amorphous Y0.66Nb0.23La0.11O1.73
functional: ML-r2SCAN with HSE06's shift
remark: a learned potential made the glass; this method failed a lab check
estimated band gap energy by the Tauc method: 4.61 eV

Al6Te2S in C2/m
functional: ML-r²SCAN
room-temperature resistivity: 32.6 μΩ cm

CuLa3(010) in Pnma
functional: ML-RPBE
RPBE ΔE_ads(*H): -0.78 eV

Cu(001) on La2O3(0001) (A-type sesquioxide structure)
functional: ML-r2SCAN+rVV10 with HSE06 band edges
n-type barrier height: 2.04 eV